Output of a DFT surrogate for real and hypothetical materials (not calculations).

According to ML-r²SCAN, Li2Te3Rh4W2Se4 (P31m) (remark: without LO-TO splitting) has an ω_max(Γ) of 365 cm⁻¹.

According to ML-r²SCAN, Co2RuSb (Fm-3m) (remark: without LO-TO splitting) has an ω_max(Γ) of 214 cm⁻¹.

At the ML-r²SCAN level, KReF5 (P-1) (remark: without LO-TO splitting) shows an ω_max(Γ) of 668 cm⁻¹.

According to ML-r²SCAN, SrIr2Ga2 (Fddd) (remark: without LO-TO splitting) has an ω_max(Γ) of 294 cm⁻¹.

At the ML-r²SCAN level, Zn3ScAlO6 (R3m) (remark: without LO-TO splitting) shows an ω_max(Γ) of 704 cm⁻¹.

At the ML-HSE06 level, FrRbCaSbTe2S (I-42d) (remark: without LO-TO splitting) shows an ω_max(Γ) of 304 cm⁻¹.

At the ML-r²SCAN level, Hf3SiC2 (P6_3/mmc) (remark: without LO-TO splitting) shows an ω_max(Γ) of 624 cm⁻¹.

According to ML-r2SCAN+rVV10, Cs2Ag3GaTe4 (Cc) (remark: without LO-TO splitting) has an ω_max(Γ) of 204 cm⁻¹.